Estimated by a model fitted to DFT

tetragonal Nb4N5(100)/cubic InSb(100) junction / ML-estimated r²SCAN+rVV10 (remark: this method failed a lab check: work of separation) / ideal work of separation (W_sep) 1.22 J m⁻²
rhombohedral KErS2(0001)/cubic ZnSe(110) junction / ML-estimated r²SCAN+rVV10 / ideal work of separation (W_sep) 0.23 J m⁻²
anti-ThCr2Si2-type Gd2BiO2(001)/cubic Fe3O4(110) junction / ML-estimated r²SCAN+rVV10 / ideal work of separation (W_sep) 2.95 J m⁻²
hexagonal NbAu2(11-20)/ε-Cu15Si4(110) junction / ML-estimated r²SCAN+rVV10 / ideal work of separation (W_sep) 3.33 J m⁻²
tetragonal Ta2B(101)/rhombohedral Ba2PCl(10-14) junction / ML-estimated r²SCAN+rVV10 (remark: this method failed a lab check: work of separation) / ideal work of separation (W_sep) 1.46 J m⁻²
Fm-3m Co2FeAl(110) on Pnma LaCrO3(001) / ML-estimated r²SCAN+rVV10 (remark: this method failed a lab check: work of separation) / ideal work of separation (W_sep) 1.49 J m⁻²
orthorhombic inverse perovskite Sr3SiO(010)/monoclinic Ta2O5(111) junction / ML-estimated r²SCAN+rVV10 / ideal work of separation (W_sep) 2.13 J m⁻²
face-centered cubic Th(111)/hexagonal Zr3Al3C5(0001) junction / ML-estimated r²SCAN+rVV10 / ideal work of separation (W_sep) 2.55 J m⁻²
Im-3m Ta(111) on R-3m Ge4As2Te7(0001) / ML-estimated r²SCAN+rVV10 (remark: this method failed a lab check: work of separation) / ideal work of separation (W_sep) 3.35 J m⁻²
tetragonal NbP(001)/TiAl3-type NbGa3(001) junction / ML-estimated r²SCAN+rVV10 / ideal work of separation (W_sep) 3.84 J m⁻²
R-3m AgScO2(01-12) on P4/nmm PbClF(001) / ML-estimated r²SCAN+rVV10 / ideal work of separation (W_sep) 0.46 J m⁻²
Fddd TiSi2(010) on Pbam Ca2SnO4(010) / ML-estimated r²SCAN+rVV10 (remark: this method failed a lab check: work of separation) / ideal work of separation (W_sep) 2.24 J m⁻²
hexagonal Ti2AlC(0001)/rhombohedral RbHoSe2(0001) junction / ML-estimated r²SCAN+rVV10 (remark: this method failed a lab check: work of separation) / ideal work of separation (W_sep) 0.36 J m⁻²
orthorhombic ZrGe2(001)/orthorhombic BiNbO4(010) junction / ML-estimated r²SCAN+rVV10 (remark: this method failed a lab check: work of separation) / ideal work of separation (W_sep) 0.67 J m⁻²
face-centered cubic Pt(110)/cubic RuAl(111) junction / ML-estimated r²SCAN+rVV10 / ideal work of separation (W_sep) 5.05 J m⁻²
bct In(110)/AlB2-type YbSi2(11-20) junction / ML-estimated r²SCAN+rVV10 / ideal work of separation (W_sep) 1.09 J m⁻²